Machine-learning estimates for real and hypothetical materials (not calculations).

With ML-r2SCAN+rVV10 with HSE06 band edges, we obtain for Ta(110)/Y$_{2}$O$_{2}$Te(112) (I4/mmm) (remark: this method failed a lab check) an electron barrier height of 0.09 eV.
With ML-r2SCAN+rVV10 with HSE06 band edges, we obtain for RhSi(111)/CdF$_{2}$(111) (remark: this method failed a lab check) an electron barrier height of 0.43 eV.
Calculations on P4/mmm TaRu(110) on Pca21 HfO2(100) with ML-r2SCAN+rVV10 with HSE06 band edges (remark: this method failed a lab check) yield an electron barrier height of 1.60 eV.
With ML-r2SCAN+rVV10 with HSE06 band edges, we obtain for RuO$_{2}$(100)/hexagonal ZnS(10-10) [4H polytype], coincidence cell 3 (remark: this method failed a lab check) an electron barrier height of 2.33 eV.
Calculations on Pnma FeB(001) on P21/m V2O5(001) with ML-r2SCAN+rVV10 with HSE06 band edges (remark: this method failed a lab check) yield an electron barrier height of 0.31 eV.
With ML-r2SCAN+rVV10 with HSE06 band edges, we obtain for LuPd(111)/Ag$_{2}$BaSnS$_{4}$(010) (remark: this method failed a lab check) an electron barrier height of 0.71 eV.
With ML-r2SCAN+rVV10 with HSE06 band edges, we obtain for Rh(100)/CaF$_{2}$(111) (remark: this method failed a lab check) an electron barrier height of 3.93 eV.
With ML-r2SCAN+rVV10 with HSE06 band edges, we obtain for Im-3m Mo(110) on I4/mmm Sr2TiO4(001) (remark: this method failed a lab check) an electron barrier height of 0.01 eV.
With ML-r2SCAN+rVV10 with HSE06 band edges, we obtain for ScPt$_{3}$(110)/SnS$_{2}$(0001) (remark: this method failed a lab check) an electron barrier height of 0.48 eV.
With ML-r2SCAN+rVV10 with HSE06 band edges, we obtain for Ti$_{6}$O(10-10)/ZnO(10-10) (remark: this method failed a lab check) an electron barrier height of -0.21 eV.
With ML-r2SCAN+rVV10 with HSE06 band edges, we obtain for bcc W(111)/La$_{2}$Si$_{2}$O$_{7}$(001) (remark: this method failed a lab check) an electron barrier height of 2.76 eV.
With ML-r2SCAN+rVV10 with HSE06 band edges, we obtain for Ru(10-10)/TaBO$_{4}$(110) (remark: this method failed a lab check) an electron barrier height of 1.31 eV.